Crystal  Theory  Specific interfacial energy [J/m²]
TaCr2/InAs(110) contact  ML-DFT (r2SCAN)  1.0
Ta5B6/Si(110) contact, with W segregated at the interface  ML-DFT (r2SCAN)  1.4
Pd5B2 on Ga2AsP(001)  ML-DFT (r2SCAN)  0.6
Ti3Cu4/6H-SiC(0001) contact  ML-DFT (r2SCAN)  1.1
ScNiGa2/InAs(110) contact  ML-DFT (r2SCAN)  0.4
VNi3 on AlGaSb2(110)  ML-DFT (r2SCAN)  0.6
Re2P/Si(110) contact  ML-DFT (r2SCAN)  1.2
ScNi2 on InGaAs2(110)  ML-DFT (r2SCAN)  0.2
ScAg/BP(110) contact  ML-DFT (r2SCAN)  -0.2
ZrN on Si(110), with segregated H  ML-DFT (r2SCAN)  1.5
Zr2Si/AlN(000-1) contact  ML-DFT (r2SCAN)  2.0
TaV2/AlGaAs2(110) contact  ML-DFT (r2SCAN)  0.5
Ni3Si on SiGe(110)  ML-DFT (r2SCAN)  0.9
VZn3/3C-SiC(110) contact  ML-DFT (r2SCAN)  2.3
Lu/AlN(0001) contact  ML-DFT (r2SCAN)  -0.2
VRh3/BAs(001) contact  ML-DFT (r2SCAN)  0.9
Er2Pt/diamond(100) contact  ML-DFT (r2SCAN)  3.2
ScNi2/GaSb(110) contact  ML-DFT (r2SCAN)  0.3
Zr2Cu/H-terminated diamond(110) contact  ML-DFT (r2SCAN)  0.8
ZrCo2/SiGe(100) contact  ML-DFT (r2SCAN)  0.3
Gd3Si5/BeTe(110) contact  ML-DFT (r2SCAN)  -0.2
AuCu/GaP(100) contact  ML-DFT (r2SCAN)  0.9
YIr on CdZnTe2(001)  ML-DFT (r2SCAN)  -0.3
GdSi/ZnO(000-1) contact  ML-DFT (r2SCAN)  -4.2